# Properties predicted by machine learning for possibly hypothetical materials (not calculations)

Task: estimate the ML-HSE06 result for the point defect Te(As) in monoclinic Sr₃Si₂As₄ (C2/c) (remark: further charges may be stable).
Answer: (+/0) defect level above the top of the valence band 1.47 eV

Task: estimate the ML-r²SCAN with HSE06 band edges result for the point defect Zn(Si) in chalcopyrite CdSiP₂ (remark: further charges may be stable).
Answer: (+/0) defect level above the top of the valence band 0.24 eV

Q: What does ML-r²SCAN with HSE06 band edges give for Ba on Sr's site in SrSeO3 (P21/m) (remark: further charges may be stable)?
A: The (+/0) defect level above the top of the valence band is 0.54 eV.

Task: estimate the ML-r²SCAN with HSE06 band edges result for the point defect Oᵢ in triclinic C₃₉H₃₁NO₄S (P1) (remark: further charges may be stable).
Answer: (+/0) defect level above the top of the valence band 0.31 eV